Task: estimate the ML-r2SCAN+rVV10 result for Sr2SnC3 [Pmm2].
Answer: shear modulus 35.9 GPa

Task: estimate the ML-r2SCAN+rVV10 result for Pbam PbZrO3(100) with a R-3m CuInO2(11-20) overlayer, coincidence cell 2 (remark: this method failed a lab check).
Answer: W_sep 1.07 J m⁻²

Task: estimate the ML-hybrid DFT (HSE06) result for C25H27P3O4 [P1, no. 1].
Answer: estimated bandgap energy 4.65 eV

Q: What does ML-HSE06 with spin–orbit coupling give for the junction between ZnTe and In0.125Al0.125Ga0.75As, (110) orientation, at the in-plane lattice constant of GaAs0.625Sb0.375 (remark: this method failed a lab check)?
A: The barrier height for electrons going from ZnTe to In0.125Al0.125Ga0.75As is -1.01 eV.

Task: estimate the ML-DFT-PBEsol result for a (103) slab of MgCu2Ga2 [I4/mmm, no. 139].
Answer: specific surface energy 1.00 J m⁻²

Task: estimate the ML-HSEsol result for Bi2Ge2S5 [P-3m1] (remark: without LO-TO splitting).
Answer: ω_max(Γ) 284 cm-1

Task: estimate the ML-hybrid DFT (HSE06) result for RaCaMgP2 [Cmc21].
Answer: estimated bandgap energy 1.55 eV

Q: What does ML-DFT (r2SCAN) give for zircon-type dysprosium arsenate (remark: without LO-TO splitting)?
A: The ω_max(Γ) is 901 cm-1.

Task: estimate the ML-DFT (r2SCAN) result for Mg2AgGa2Al2 [C2/m, no. 12].
Answer: bare plasma frequency ω_pl 6.42 eV

Task: estimate the ML-r2SCAN+rVV10 result for a (100) slab of NaCdBi [Pnma, no. 62].
Answer: specific surface energy 0.42 J m⁻²

Q: What does ML-DFT (r2SCAN) give for a Mo3Sr electrode on a-ZrO2 (remark: a learned potential made the glass; this method failed a lab check)?
A: The effective work function is 3.54 eV.

Q: What does ML-r2SCAN+rVV10 with HSE06 band edges give for an Al(001) coating on ZrSiO4(101) (zircon structure)?
A: The electron injection barrier is 2.01 eV.

Q: What does ML-DFT (r2SCAN) give for an ErGa3 contact on Ge(110)?
A: The interface energy per unit area is 0.46 J m⁻².

Q: What does ML-r2SCAN+rVV10 with HSE06 band edges give for a Ni(111) coating on CaF2(110) (fluorite structure)?
A: The electron injection barrier is 4.37 eV.

Q: What does ML-PBEsol with spin–orbit coupling give for CrCu63 [Fm-3m, no. 225]?
A: The bulk resistivity at room temperature is 4.18 micro-ohm cm.

Task: estimate the ML-DFT (r2SCAN) result for a neutral O vacancy in AcZnO3 [R-3c] (O-rich).
Answer: formation enthalpy 0.05 eV